Estimates, from a fitted model

Columns: ML-estimated highest zone-center phonon frequency [cm^-1]; ML-estimated Debye temperature Θ_D [K]; ML-estimated shear modulus [gigapascals]; ML-estimated volume per atom [Å³]
Bi₂Cs₃H₉, 1708 140 6.5 22.5
Al₂BaGeH₄, 1453 349 27.2 15.84
zinc indate (ZnIn₂O₄), 620 431 62 12.57
Ho₀.₉₆Eu₀.₀₄H₃O₃, 3552 408 35.1 8.63
rhombohedral AgSN (R3m, No. 160), 1332 171 10.3 17.90
Sm₂NaBr₇, 189 154 10.1 30.6
NdBa₅O₆, 357 289 36.5 19.91
Ti₅O₂, 502 496 75 13.06
Ba3Rb6Cs4Mo6O26, 921 218 14.5 20.2
KNdTe₂O₈, 795 348 38.9 14.54
BiGa₀.₄₅I₀.₅₅, 176 119 10.6 35.2
BaCaAl4S8, 527 312 22.4 23.1
TiBrIn, 255 208 23.5 23.0
PtZn₂CeO₆, 666 366 55 11.74
Fe₄In₂O₉, 700 510 68 11.36
Pb₀.₉₉Fe₀.₀₁Se, 41.4 163 25.8 28.7
Fe2CdSe4, 269 193 14.6 23.4
Fe(BrO3)3 (P63), 892 268 17.4 14.90
NaBCl₈O₇, 1162 184 5.7 20.6
PrCuO3, 586 431 72 11.41
PRhS₃, 603 238 17.6 20.3
Al₃NdH₁₂, 1907 499 25.4 10.87
sodium tetrasilicate (Na₂Si₄O₉), 1137 692 63 10.73
Ho2GaH9, 1711 406 41.9 9.23